Estimates from a network trained on simulations (not simulated directly).

[ML-r²SCAN, quasi-harmonic to first order] MnSnPdO6 (space group P63/m): direction-averaged linear expansion coefficient αL(300 K) computed with the r2SCAN functional = 5 ppm/°C
[ML-r2SCAN meta-GGA] melt-quenched amorphous In–As–Te–Se (19 at.% In, 25 at.% As, 44 at.% Te and 12 at.% Se) (remark: a learned potential made the glass): static dielectric constant = 22
[ML-r2SCAN meta-GGA] Sn₆Zn₁₂Y₂Ba₃Ge₃ (space group P-62m): bulk modulus B0 = 59 GPa
[ML-r²SCAN+rVV10] Mo(111) contact to ML WSi₂N₄: unrelaxed work of adhesion = 0.5 J m⁻²
[ML-PBE0] LiKSO₄ (space group Pna2₁) (remark: without LO-TO splitting): maximum zone-center phonon frequency (no LO-TO splitting) = 1221 cm-1
[ML-r2SCAN meta-GGA] melt-quenched amorphous Ta–N–H (45 at.% Ta, 35 at.% N and 20 at.% H, 2.491 g/cm3) (remark: a learned potential made the glass): static dielectric constant = 16
[ML-r²SCAN+rVV10 with HSE06 band edges] Ir(001) deposited on NaTaO₃(010): n-type Schottky barrier = 0.9 eV
[ML-r2SCAN meta-GGA] ScNb₂Sb₂(0001) (space group P-3m1): E_vac − EF = 4.0 eV